Machine-learning estimates, not calculations

surrogate HSE06 run on α-quartz SiO2, Be_Si substitution paired with F at an O site finished: binding energy for all-neutral constituents = 6.35 eV
ML-estimated HSE06 run on zinc-blende GaAs in F-43m, Zr on Ga's site next to interstitial vanadium (V, which isn't a vacancy) finished: binding energy (positive if they attract) (Zr_Ga(+1) + vanadium_i(+1) → Zr_Ga–vanadium_i(+2)) = -0.05 eV
ML-predicted HSE06 run on 4H-SiC, Sc replacing a Si atom paired with a N interstitial finished: binding energy (positive if they attract) (Sc_Si(-1) + N_i(-1) → Sc_Si–N_i(-2)) = 0.16 eV
ML-estimated HSE06 run on wurtzite GaN, F on N's site next to Se on N's site finished: binding energy at E_F = mid-gap = -0.75 eV
ML-HSE06 run on rutile SnO2 in P42/mnm, Na occupying one Sn site and one Ga atom in place of a host Sn atom side by side finished: binding energy (positive if they attract) (between neutral defects) = 1.35 eV
estimated HSE06 run on zinc-blende GaSb, substitutional oxygen on the antimony sublattice beside arsenic substituting for gallium finished: complex binding energy, As_Ga(0) + O_Sb(-1) → As_Ga–O_Sb(-1) = 0.97 eV
ML-HSE06 hybrid DFT run on diamond cubic Si in Fd-3m, Ge on Si's site next to interstitial vanadium (V, which isn't a vacancy) finished: Eb for (Ge_Si–vanadium_i)⁺ formed from Ge_Si⁰ + vanadium_i⁺ (positive means attraction) = 0.06 eV
ML-HSE06 run on Hf0.5Zr0.5O2 in hafnia's polar orthorhombic form, with Hf and Zr in alternate (001) planes, I on O's site next to Y on Zr's site finished: binding energy (attraction positive) for I_O(-1) + Y_Zr(-1) → I_O–Y_Zr(-2) = 0.23 eV
ML-estimated HSE06 run on monoclinic ZrO2, F_i-Ni_i pair finished: energy released by the reaction F_i(-1) + Ni_i(+1) → F_i–Ni_i(0) = 0.54 eV
ML-HSE06 run on sinoite (Si2N2O), interstitial F atom adjacent to substitutional Y on the Si site finished: binding energy (attraction positive) for Y_Si(-1) + F_i(-3) → Y_Si–F_i(-4) = -0.27 eV
ML-predicted HSE06 run on 2H-AlN, P on N's site next to Sn on Al's site finished: stabilization energy of the pair in P_N(+1) + Sn_Al(+1) → P_N–Sn_Al(+2) = -0.37 eV
estimated HSE06 run on B1 MgO, Sc occupying one Mg site next to the Ga-on-Mg substitution finished: binding energy (positive if they attract) (between neutral defects) = 1.5 eV
ML-HSE06 run on bixbyite In2O3 in Ia-3, Ca on In's site next to Se on O's site finished: complex binding energy with E_F at the conduction band's bottom = 0.05 eV
ML-predicted HSE06 run on diamond-cubic Ge, Ti on Ge's site next to interstitial Cr finished: binding energy (positive if they attract) (Ti_Ge(0) + Cr_i(+2) → Ti_Ge–Cr_i(+2)) = 0.41 eV
ML-predicted HSE06 run on InGaZnO4 in P2/m, Ti at an In site paired with Y replacing a Zn atom, an ordered alloy finished: binding energy (positive if they attract) (Ti_In(+1) + Y_Zn(+1) → Ti_In–Y_Zn(+2)) = -0.13 eV
estimated HSE06 run on hafnon, HfSiO4, nearest-neighbour pair of Co at an interstitial site and Al at a site normally held by Hf finished: charge-conserving binding energy for Al_Hf(-1) + Co_i(-1) → Al_Hf–Co_i(-2) = -0.06 eV
surrogate HSE06 run on alpha-Al2O3 in R-3c, copper atom at an interstitial site beside substitutional silicon on the oxygen sublattice finished: binding energy of the pair in charge state +2 = 1.02 eV
estimated HSE06 run on wurtzite ZnO in P63mc, V_Zn-Cl_i complex finished: binding energy of the -1 complex = 2.58 eV
surrogate HSE06 run on rhombohedral LaAlO3, Si_La substitutional defect as a nearest neighbour of the Na_La substitutional defect finished: E_B (neutral) = 5.03 eV
ML-predicted HSE06 run on wurtzite BeO, complex of a selenium atom occupying an oxygen site and a fluorine interstitial finished: binding energy of the +1 complex = 2.63 eV
ML-HSE06 run on HfO2 in Pca21, 1NN complex of the Al-on-Hf substitution with the V_Hf defect finished: binding energy (positive if they attract) (Fermi level at mid-gap) = -0.02 eV
ML-estimated HSE06 run on diamond, substitutional fluorine on the carbon sublattice next to an extra, interstitial chromium atom finished: neutral complex dissociation energy = 6.8 eV
surrogate HSE06 run on zinc-blende ZnTe, complex of the V_Zn defect and Mn at a site normally held by Zn at nearest-neighbour separation finished: binding energy (positive if they attract) (Mn_Zn(0) + v_Zn(-1) → Mn_Zn–v_Zn(-1)) = 0.41 eV
ML-HSE06 run on bulk hexagonal BN, Ge on B's site next to O on N's site finished: association energy for Ge_B(0) + O_N(+1) → Ge_B–O_N(+1) = 0.96 eV
surrogate HSE06 run on β-Ga2O3, Ga at an interstitial site as a nearest neighbour of the Ga_i defect finished: binding energy (positive if they attract) (between neutral defects) = 0.69 eV
ML-predicted HSE06 run on sphalerite ZnSe, complex of Si on the Zn site and a C_i interstitial finished: binding energy, neutral complex from neutral partners = 1.86 eV
surrogate HSE06 run on alpha-quartz GeO2 in P3121, Al_Ge-Si_O pair finished: binding energy (positive if they attract) (Al_Ge(-1) + Si_O(+1) → Al_Ge–Si_O(0)) = 1.53 eV
ML-estimated HSE06 run on hexagonal La2O3, substitutional Mo on the La site immediately neighbouring F at a site normally held by O finished: pair binding energy at total charge +1 = 0.17 eV
ML-predicted HSE06 run on zinc-blende ZnS, first-neighbour pair formed by the Zn vacancy and interstitial Cu finished: fixed-charge binding energy for v_Zn(0) + Cu_i(+1) → v_Zn–Cu_i(+1) = 1.55 eV
ML-HSE06 run on zinc-blende SiGe, As_Si-S_Si pair, an ordered alloy finished: charge-conserving binding energy for As_Si(+1) + S_Si(+1) → As_Si–S_Si(+2) = -0.16 eV
ML-predicted HSE06 run on β-Si3N4 in P63/m, Ta replacing a Si atom beside P replacing a Si atom finished: charge-conserving binding energy for P_Si(-1) + Ta_Si(+1) → P_Si–Ta_Si(0) = 1.77 eV
estimated HSE06 run on bixbyite Y2O3, Hf_Y-Na_i complex finished: reaction energy gain for Hf_Y(0) + Na_i(+1) → Hf_Y–Na_i(+1) = 0.2 eV